Surrogate-model predictions

Calculations on Zr₅Si₃(10-10) (P6₃/mcm) deposited on CdP₂(100) (Pna2₁) with estimated r²SCAN+rVV10 (remark: this method failed a lab check: work of separation) yield a work per unit area to separate the interface into two free surfaces of 2.2 J/m^2. Calculations on SrTl(110) (Pm-3m) deposited on K₃AuO(110) (Pm-3m) with estimated r²SCAN+rVV10 (remark: this method failed a lab check: work of separation) yield a work per unit area to separate the interface into two free surfaces of 0.9 J/m^2.